Surrogate-model predictions

{"formula": "Ta5B6(010) (Cmmm)/BP(100) (F-43m) interface", "xc": "surrogate r²SCAN+rVV10", "remark": "this method failed a lab check: work of separation", "work of separation [J/m²]": 4.53}
{"formula": "SiS2(010) (Ibam)/CaMg2Bi2(0001) (P-3m1) interface", "xc": "surrogate r²SCAN+rVV10", "work of separation [J/m²]": 0.24}
{"formula": "LiTa3O8(110) (C2/c)/Ba5Nb4O15(0001) (P-3m1) interface", "xc": "surrogate r²SCAN+rVV10", "work of separation [J/m²]": 0.49}
{"formula": "Pt2Ge3(201) (Pnma)/Cu(111) (Fm-3m) interface", "xc": "surrogate r²SCAN+rVV10", "work of separation [J/m²]": 2.63}
{"formula": "I41/amd Sn(100) on Cmc21 WP2(010)", "xc": "surrogate r²SCAN+rVV10", "work of separation [J/m²]": 1.15}
{"formula": "P6422 TaSi2(0001) on I4/m Ga2Te5(100)", "xc": "surrogate r²SCAN+rVV10", "remark": "this method failed a lab check: work of separation", "work of separation [J/m²]": 1.4}
{"formula": "Bi(0001)/fluorite-structured CaF2(110)", "xc": "surrogate r²SCAN+rVV10", "remark": "this method failed a lab check: a work of adhesion's change between two substrates", "work of separation [J/m²]": 0.24}
{"formula": "SrTl(100) (Pm-3m)/Lu(0001) (P6_3/mmc) interface", "xc": "surrogate r²SCAN+rVV10", "work of separation [J/m²]": 2.18}
{"formula": "La2O3(0001) (P-3m1)/Cu2CdSiSe4(010) (Pmn2_1) interface", "xc": "surrogate r²SCAN+rVV10", "work of separation [J/m²]": 0.67}
{"formula": "Cu(111) (Fm-3m)/InI(001) (Cmcm) interface", "xc": "surrogate r²SCAN+rVV10", "remark": "this method failed a lab check: work of separation", "work of separation [J/m²]": 0.84}
{"formula": "ZrSi2(001) (Cmcm)/CuS(0001) (P6_3/mmc) interface", "xc": "surrogate r²SCAN+rVV10", "work of separation [J/m²]": 1.83}
{"formula": "AgMg(110)/wolframite-structured InTaO4(−111)", "xc": "surrogate r²SCAN+rVV10", "remark": "this method failed a lab check: a work of adhesion's change between two substrates", "work of separation [J/m²]": 1.36}
{"formula": "Ir(111) (Fm-3m)/LaCuOSe(102) (P4/nmm) interface", "xc": "surrogate r²SCAN+rVV10", "remark": "this method failed a lab check: work of separation", "work of separation [J/m²]": 1.86}
{"formula": "YZn(111) (Pm-3m)/In2Ge2O7(010) (C2/m) interface", "xc": "surrogate r²SCAN+rVV10", "remark": "this method failed a lab check: work of separation", "work of separation [J/m²]": 3.12}
{"formula": "Rh(111) (Fm-3m)/Sr3P2O8(0001) (R-3m) interface", "xc": "surrogate r²SCAN+rVV10", "remark": "this method failed a lab check: work of separation", "work of separation [J/m²]": 0.71}
{"formula": "Pm-3m ThRh3(100) on Cmcm ScGe2(010)", "xc": "surrogate r²SCAN+rVV10", "work of separation [J/m²]": 4.39}